Machine-learning estimates, not calculations

Crystal  Functional  Work of separation [J/m²]
I4/mcm Mo2B(001) on Cmce Ga(001)  ML-predicted r2SCAN+rVV10  3.43